Every entry in this file is a machine-learned estimate of what the listed functional would return, not a calculated or measured result. Some random noise has been added.

Within the ML-r2SCAN approximation, the impurity-modified work of separation for Co(0001) deposited over B at 1/3 monolayer coverage on TiC(110) (rock salt structure) (remark: not checked against measurements) takes the value about 4.82 J/m2.
In this work, the segregation energy for the amorphous Lu0.8Nb0.2O1.7/Ge(001) heterointerface hosting interstitial Au (remark: an idealized interface; a learned potential made the glass) at the ML-r2SCAN level is -1.1 eV.
Checked the ML-HSE06 neutral-state binding energy for one B atom in an interstitial position in the first coordination shell of interstitial Fe in zinc-blende CdTe and got about 3.37 eV.
The interfacial work of separation obtained with ML-r2SCAN+rVV10 for the In(101)/ZrO2(210) (polar orthorhombic hafnia structure) junction incorporating P at 2/3 monolayer coverage (remark: this method failed a lab check: a work of adhesion's change between two substrates) is 1.1 J/m2.
Evaluating the incremental interstitial binding energy for the defect in Si (Fd-3m) made by adding the N interstitial to a cluster of two N substituted next to a vacancy (remark: all defects neutral) with ML-HSE06 gives 3.2 eV.
The predicted segregation energy for one B atom in place of a host Si atom at the junction of RhGe (MnP type) and Si(001) (remark: an idealized interface), using ML-r2SCAN, is -0.69 eV.
